Estimates for ideal, clean interfaces

Fd-3m Ti2C(110) on Fm-3m Au(110); ML-predicted r²SCAN+rVV10; ideal work of separation (W_sep): 4.43 J m⁻²
Nb4O5(100) on a ZrRu(100) substrate; ML-predicted r²SCAN+rVV10; ideal work of separation (W_sep): 4.37 J m⁻²
Zr2Ni(110) on a Sc2C(10-10) substrate; ML-predicted r²SCAN+rVV10; ideal work of separation (W_sep): 2.67 J m⁻²
BeS(111)B on a ZrMo2O8(20-1) substrate; ML-predicted r²SCAN+rVV10; ideal work of separation (W_sep): 1.16 J m⁻²